Neither calculated nor measured, every value below is a machine-learned model's estimate of what the named method would find. Some random noise has been added.

When interstitial boron at the interface of YB12 (relaxed from COD 2310102) on Si(110) (remark: an idealized interface) is treated with ML-predicted DFT-r2SCAN, the segregation energy per dopant atom is about -2.7 eV.
For the binding energy (separated minus paired, all defects neutral) of the Mo monovacancy paired with the Ta_Te substitutional defect at nearest-neighbour distance in MoTe2 monolayer, ML-predicted DFT-HSE06 yields 3.1 eV.
At the ML-predicted DFT-r2SCAN level, the segregation energy per dopant atom for the magnesium-on-Si substitution at the interface of Si(111) with an overlayer of Hf3Si2 (remark: an idealized interface) is -2.8 eV.
At the ML-predicted DFT-HSE06 level, the pairing energy for neutral pair from neutral constituents (isolated defects minus complex) for P on Zr's site next to S on O's site in monoclinic ZrO2 (P21/c) is 0.68 eV.
We consider the vacancy-dopant cluster Bi2V in α-Ge with one copper atom in an interstitial position attached (remark: all defects neutral), for which the ML-predicted DFT-HSE06 interstitial-to-cluster binding energy is 2.10 eV.
For a vacancy of O next to interstitial Ag in ZrSiO4 (I41/amd), the ML-predicted DFT-HSE06 Eb (positive if bound) for neutral defects is 3.70 eV.
ML-predicted DFT-r2SCAN predicts the segregation energy per dopant atom for interstitial sulfur located at the Si(001)/Bi boundary (remark: an idealized interface) to be -2.71 eV.
Modelling a Bi–Co defect pair (Bi_O–Co_i) in cassiterite (tin dioxide) with ML-predicted DFT-HSE06, one finds that the binding energy (positive = bound) for neutral defects is about 0.1 eV.
